{"formula": "Bi2Se2S", "sg": "P-3m1", "case": "Se vacancy, in the growth that favours it most", "xc": "ML-r²SCAN+rVV10 with HSE06 band edges", "remark": "further charges may be stable", "formation energy with the Fermi level at midgap [eV]": 0.49}
{"formula": "Lu₃Fe₅Ir₂Br₂₅", "sg": "P1̄", "xc": "ML-r²SCAN+U", "effective hole mass [m_e]": 17.1}
{"formula": "TiN/Si(110) Schottky junction, with S segregation", "xc": "ML-r²SCAN with HSE06 band edges", "remark": "this method failed a lab check", "Schottky barrier Φ_n [eV]": 0.39}
{"formula": "HfSiS/monolayer WSSe (Se side down) junction", "xc": "ML-r²SCAN+rVV10 with HSE06 band edges", "remark": "this method failed a lab check", "Schottky barrier Φ_n [eV]": 1.48}
{"formula": "gallium vanadate (GaVO₄)", "sg": "P2₁2₁2₁", "xc": "ML-r²SCAN+U, with HSE06's ε∞", "ε_s": 5.53}
{"formula": "Mo3Si2", "sg": "P4/mbm", "case": "Mo and Si on each other's sites, charge: 0", "xc": "ML-r2SCAN", "close anti-site pair energy [eV]": 2.85}
{"formula": "FrRbS", "sg": "P-62m", "case": "Nb on Fr's site, in the growth that favours it most", "xc": "ML-r²SCAN+rVV10 with HSE06 band edges", "remark": "further charges may be stable", "formation energy with the Fermi level at midgap [eV]": 2.59}
{"formula": "cubic AlAs(100) contacted by cubic TiRu(100), coincidence cell 2", "xc": "ML-r²SCAN+rVV10 with HSE06 band edges", "remark": "this method failed a lab check", "Schottky barrier Φ_n [eV]": 1.01}
{"formula": "AlCo2MoPd", "sg": "P4/mmm", "xc": "ML-r2SCAN", "formation energy from the elements [eV atom⁻¹]": -0.12}
{"formula": "Ge₂Pd₆Cu", "sg": "Fmmm", "case": "(133) face", "xc": "ML-r2SCAN", "surface energy σ [J m⁻²]": 1.29}
{"formula": "RbLuS₂", "sg": "R3̄m", "xc": "ML-r2SCAN", "formation energy from the elements [eV atom⁻¹]": -2.12}
{"formula": "Mg₅Ga₂/Cd₂SeTe(001) Schottky junction", "xc": "ML-r2SCAN", "interface energy per unit area [J m⁻²]": -0.53}
{"formula": "BaSi(AsO₄)₂", "sg": "C2/m", "case": "at T = 300 K", "xc": "ML-r2SCAN", "isotopically pure lattice thermal conductivity [W/m·K]": 3.3}
{"formula": "Ti₃Mn₂Cu", "sg": "P4/mmm", "xc": "ML-r2SCAN", "plasma energy ħω_p [eV]": 4.28}
{"formula": "Ta₆Au₇", "sg": "R3̄m", "case": "(011̄2) face", "xc": "ML-r2SCAN", "work function [eV]": 4.62}
{"formula": "In₀.₄₈As₀.₁₄Sb₀.₁₆S₀.₂₂ glass", "xc": "ML-r²SCAN+rVV10", "remark": "a learned potential made the glass", "mass per unit volume [g/cm^3]": 5.87}